Within ML-r2SCAN+U, Cr1 F6 Ta1 (Aem2) is found to have a distance to the next conduction band of its spin of 0.1 eV.
Mn4 Sc3 Y1 (P4/mmm) was studied in ML-r2SCAN, where its plasmonic quality −ε1/ε2 at 633 nm equals 0.2.
The (100) surface of AgGaSe2 (Pna21) (from the bulk band edges) was studied in ML-HSE06, where its electron affinity equals 4.6 eV.
In3 Pd1 (Pm-3m) was studied in ML-r2SCAN, where its resistivity times mean free path equals 10 ×10⁻¹⁶ Ω m².
Rh (001) on a Hf-terminated SrHfO3 (101) substrate was studied in ML-r2SCAN+rVV10 (remark: this method failed a lab check), where its contact angle equals 113 degrees.
Within ML-r2SCAN, Pd1 Pt1 Sn1 (I41md) (remark: probably metallic, and in good metals electrons carry most of the heat) is found to have a minimum lattice thermal conductivity of 0.60 W/(m K).
Within ML-r2SCAN, Mn1 Mo1 Ti1 V1 (P4mm) is found to have a mean field temperature of 2090 K.
Within ML-r2SCAN, BaLaPd2P2 (P-3m1) is found to have an interband ε2 (1.25 eV) of 11.
Sr2MgAl4Bi3 (R-3m) was studied in ML-r2SCAN+rVV10, where its reflectance (dip in reflectance) equals 49 %.
Within ML-r2SCAN, La1 S8 Sr3 Y3 (R-3m) (remark: probably metallic, and in good metals electrons carry most of the heat) is found to have a minimum lattice thermal conductivity of 0.75 W/(m K).
Bi2 Ni1 O6 Pd1 (R3) was studied in ML-r2SCAN+U, where its electron mass (in the ab plane) equals 1.0 m_e.
Al8 Ca1 La6 Pd3 (I4mm) was studied in ML-r2SCAN, where its cohesive energy equals 4.3 eV/atom.
Ag3 K2 Rb1 Sb2 (R-3m) was studied in ML-r2SCAN+rVV10 shifted to the HSE06 gap, where its refractive index at 589 nm (along c) equals 3.8.
Within ML-r2SCAN+U, Cr1 Mo2 O12 P2 Sr1 (P1) is found to have a log moment slope with log volume of 0.1.
Ni3 Rh4 (I4/mmm) was studied in ML-r2SCAN, where its interband ε2 (1 eV) equals 63.
Aluminum replacing phosphorus (AlP) in Ir1 P1 S1 (P213) (optimal growth conditions for forming the defect) was studied in ML-r2SCAN+rVV10 with HSE06 band edges (remark: further charges may be stable), where its formation energy with Fermi level at valence band top (charge +1) equals 2.0 eV.
Within ML-r2SCAN+rVV10, ordered MgSnAs1.5P0.5 (C2) (evaluated at temperature T = 300 K) is found to have a heat capacity weighted anharmonic linewidth percent of frequency of 0.7.
Within ML-r2SCAN+rVV10 shifted to the HSE06 gap, S6 Sn1 W2 (P1) is found to have a birefringence at 589 nm of 1.1.
LaNbB3Ru3Pt (R-3m) was studied in ML-r2SCAN, where its width of hyperbolic range equals 0.00 eV.
Br9 Er2 Fr3 (R-3c) was studied in ML-r2SCAN+rVV10 shifted to the HSE06 gap, where its refractive index at 589 nm equals 1.9.
Ir2 Mg3 Pt1 Y3 (P-62m) was studied in ML-r2SCAN, where its reflectance (650 nm) equals 59 %.
F on S's site in AgPS (Pnma) was studied in ML-r2SCAN with HSE06 band edges (remark: further charges may be stable), where its transition level below conduction band (+1/0) equals 0.4 eV.
Cd3 O4 (Pbcm) (evaluated at temperature T = 300 K) was studied in ML-r2SCAN+U, where its median free path (heat carriers) equals 20 nm.
N2 Ni1 Zr2 (P-3m1) was studied in ML-r2SCAN, where its size of the spin polarisation at Fermi level equals 5 %.
Within ML-r2SCAN, Ca1 Ni4 Si2 Sm1 (P-6m2) is found to have a permittivity at 633 nm (ε1) of -2.
Within ML-r2SCAN, ordered SrIn2.5Ga2.5Pd2 (Amm2) is found to have an interband ε2 (1.5 eV) of 35.
Within ML-r2SCAN+rVV10, Cd1 S2 Sn1 (P21/m) is found to have a longitudinal sound speed of 3.5 km/s.
Within ML-r2SCAN, Ca2 S1 Si3 (P-3m1) is found to have a minimum lattice thermal conductivity of 1.1 W/(m K).
Cl6 Na1 Np1 (C2/m) was studied in ML-r2SCAN+rVV10 shifted to the HSE06 gap, where its onset of direct absorption at 10 per μm equals 3.5 eV.
Lu1 O8 Rb3 V2 (R3c) was studied in ML-HSE06, where its birefringence equals 0.02.
Ag1 Ge1 Hg1 Na1 Se4 (P1) was studied in ML-r2SCAN+rVV10, where its widest phonon gap equals 36 cm-1.
Within ML-r2SCAN, Co1 Pt1 Zn2 (F-43m) is found to have a mean sound speed of 2.3 km/s.